These calculated values have been blurred a little, so none is exact.

Method: approximate DFT-HSE06; property: binding energy (positive if they attract) (between neutral defects); structure: a gallium–silicon defect pair (Ga(Si)–Si(C)) in 4H-CSi (remark: Ga_Si–Si_C can rearrange into a lower defect); value: about 1.10 eV.
With approximate DFT-HSE06, the binding energy (positive if they attract) (between neutral defects) for a nitrogen–nitrogen defect pair (Nᵢ–Nᵢ) in m-HfO₂ (remark: N_i can rearrange into a lower defect) is about 2.96 eV.
If approximate DFT-HSE06 is used for an aluminum–vacancy defect pair (Al(La)–V(O)) in A-type La₂O₃, the resulting binding energy (positive if they attract) (between neutral defects) is 0.4 eV.
Approximate DFT-HSE06 | a selenium–vacancy defect pair (Se(S)–V(Mo)) in molybdenite (MoS₂) (P6₃/mmc, hexagonal) | binding energy (positive if they attract) (between neutral defects) | about 0.7 eV
The approximate DFT-HSE06 data give the binding energy (positive if they attract) (between neutral defects) for a nitrogen–hydrogen defect pair (N(O)–Hᵢ) in rhombohedral AlLaO₃ (R-3c, rhombohedral) as 5.34 eV.
Result for a magnesium–magnesium defect pair (Mg(Ti)–Mg(Ti)) in rutile O₂Ti (P4₂/mnm, tetragonal) (remark: sensitive to the host's soft mode; the host may rearrange around Mg_Ti–Mg_Ti(0)), approximate DFT-HSE06 level, binding energy (positive if they attract) (between neutral defects): about 0.64 eV.
This section concerns a phosphorus–nitrogen defect pair (P(N)–Nᵢ) in wurtzite GaN, whose binding energy (positive if they attract) (between neutral defects) in approximate DFT-HSE06 is about 0.59 eV.
According to approximate DFT-HSE06, the binding energy (positive if they attract) (between neutral defects) for Ga on Al's site next to a vacancy of Al in wurtzite AlN (P63mc) (remark: Ga_Al–v_Al can rearrange into a lower defect; v_Al can rearrange into a lower defect) equals about -0.2 eV.
[approximate DFT-HSE06] The binding energy (positive if they attract) (between neutral defects) for F on S's site next to O on S's site in 2H-MoS2 (P63/mmc) is 0.8 eV.
What does approximate DFT-HSE06 give for the binding energy (positive if they attract) (between neutral defects) of a lithium–silicon defect pair (Li(Zn)–Si(Zn)) in B4 OZn (remark: a level of Li_Zn(0) may be missing; Li_Zn probably holds its hole too weakly here)? about 3.4 eV.
The approximate DFT-HSE06 functional places the binding energy (positive if they attract) (between neutral defects) for a sodium–sodium defect pair (Na(Zn)–Na(Zn)) in wurtzite OZn (remark: a level of Na_Zn may be missing) at -0.09 eV.
In approximate DFT-HSE06, the binding energy (positive if they attract) (between neutral defects) associated with a sulfur–sulfur defect pair (S(N)–S(N)) in 2H-AlN is 0.03 eV.
The value we adopt for the approximate DFT-HSE06 binding energy (positive if they attract) (between neutral defects) of a vacancy–hydrogen defect pair (V(Sb)–Hᵢ) in GaSb-I (remark: v_Sb–H_i can rearrange into a lower defect; v_Sb can rearrange into a lower defect) is about 2.2 eV.
Question: For a nitrogen–tungsten defect pair (N(O)–W(In)) in bixbyite In₂O₃, what is the binding energy (positive if they attract) (between neutral defects) in approximate DFT-HSE06? Answer: 2.20 eV.
Our approximate DFT-HSE06 estimate of the binding energy (positive if they attract) (between neutral defects) for an aluminum–vacancy defect pair (Al(Si)–V(O)) in low quartz (O₂Si) is about 2.3 eV.
With the approximate DFT-HSE06 functional, the binding energy (positive if they attract) (between neutral defects) for F on O's site next to N on O's site in monoclinic ZrO2 (P21/c) works out to 4.2 eV.
